Surrogate-model predictions

Formula & Method & Remark & Work of separation [J/m²] \\
\hline
Pm-3m HoTl(110) on Pna21 ZnGeN2(010) & ML-predicted r²SCAN+rVV10 & this method failed a lab check: work of separation & 2.25 \\
VB2(10-12) on a BaS3(001) substrate & ML-predicted r²SCAN+rVV10 & this method failed a lab check: work of separation & 2.65 \\
cubic La(111) on a NbAs(001) substrate & ML-predicted r²SCAN+rVV10 & - & 3.38 \\
P63/mmc Hf2S(10-12) on I-42d MgSiAs2(110) & ML-predicted r²SCAN+rVV10 & this method failed a lab check: work of separation & 2.59 \\
PtAl(111) on a Nb2B3(010) substrate & ML-predicted r²SCAN+rVV10 & - & 4.63 \\
Fm-3m Co2MnSi(111) on Cmcm NiB(110) & ML-predicted r²SCAN+rVV10 & - & 4.09 \\
NiMnSb(110) on a ScPt3(100) substrate & ML-predicted r²SCAN+rVV10 & - & 3.5 \\
Ti2AlN(0001) on a SnS(100) substrate & ML-predicted r²SCAN+rVV10 & this method failed a lab check: work of separation & 3.06 \\